Q: What does ML-r²SCAN give for Ba2MnHfS5 (space group Cmc21)?
A: The energy separation to the next conduction band of the same spin is 0.29 eV.

Q: What does ML-r2SCAN+U give for Sm2NiO4 (space group P2/m)?
A: The energy separation to the next conduction band of the same spin is 0.67 eV.

Q: What does ML-r2SCAN+rVV10 give for K2RbEuCl6 (space group R-3m)?
A: The energy separation to the next conduction band of the same spin is 3.94 eV.

Task: estimate the ML-r2SCAN+rVV10 result for RuBrF3 (space group C2/m).
Answer: energy separation to the next conduction band of the same spin 0.04 eV